# Surrogate-model predictions for real and hypothetical materials (not calculations)

[ML-DFT (r2SCAN)] Pt2Co3Fe3 in Pmmm, No. 47: plasma energy = 5.80 eV
[ML-DFT (r2SCAN)] Tl3UKP2O10 in Cc, No. 9: estimated energy band gap = 1.85 eV
[ML-DFT (r2SCAN)] Zr9Se2 in Pbam, No. 55: bulk modulus B0 = 105 GPa
[ML-r2SCAN with hybrid band edges] amorphous Si0.8Hf0.2O2 on SiGe (remark: a learned potential made the glass; this method failed a lab check): conduction band offset Ec(insulator) − Ec(semiconductor) = 3.31 eV
[ML-DFT (r2SCAN)] Ra3CaPb2O6 in P-3m1: formation energy per atom = -2.30 eV atom⁻¹
[ML-hybrid DFT (HSE06)] MnMgSi2O6 in C2/c, No. 15, (010) slab, from the bulk band edges: E_vac − E_VBM = 6.72 eV
[ML-r2SCAN+rVV10 with HSE06 band edges] Zn2CdSe3 in Cmc21, No. 36, Se-on-Cd antisite defect (Se_Cd), in the growth that favours it most (remark: further charges may be stable): defect formation energy at mid-gap = 1.58 eV
[ML-r2SCAN+rVV10] amorphous Sn0.6Zn0.27Ga0.13O1.665 (remark: a learned potential made the glass): ρ = 6.27 g/cc